Surrogate-model predictions

Compound, Functional, Remark, Work of separation [J m⁻²]
Mo(110) on ReO3(110) (rhenium trioxide structure), ML-r2SCAN+rVV10, "this method has passed no lab check, and failed one on pairs that react", 2.5
I4/mmm NbPd3(001) on P42/n Zr3Ge(100), ML-r2SCAN+rVV10, -, 3.9
P-6m2 MoC(11-20) on P-31c Ti6O(10-10), ML-r2SCAN+rVV10, -, 5.4
FePt(001) grown on YCo5(0001), ML-r2SCAN+rVV10, -, 4.4
AuSn(0001) grown on NiTe2(0001), ML-r2SCAN+rVV10, -, 1
LaPt2(100) grown on ZrS(001), ML-r2SCAN+rVV10, -, 1.4
Hf2Te(001) grown on BaMg2Bi2(10-11), ML-r2SCAN+rVV10, this method failed a lab check: work of separation, 0.7
Pmmn CuTe(001) on F-43m ZnTe(110), ML-r2SCAN+rVV10, this method failed a lab check: work of separation, 0.2
Nd(0001) grown on monoclinic MoO2(10-1), ML-r2SCAN+rVV10, -, 3.1
Nb3Sn(110) grown on Sr2SnS4(100), ML-r2SCAN+rVV10, this method failed a lab check: work of separation, 2.6
AuSn4(010) grown on SrHg(100), ML-r2SCAN+rVV10, -, 1.8
RuO2(101) grown on Ti8C5(0001), ML-r2SCAN+rVV10, -, 6
RbN3(001) grown on PbSe(100), ML-r2SCAN+rVV10, -, 0.3
P6422 TaSi2(10-10) on Fm-3m NaCl(110), ML-r2SCAN+rVV10, this method failed a lab check: work of separation, 0.8
Fd-3m Ti2C(100) on R-3m NaRhO2(10-14), ML-r2SCAN+rVV10, this method failed a lab check: work of separation, 4.1
Fd-3m HfMo2(110) on Cmcm YSi(001), ML-r2SCAN+rVV10, -, 3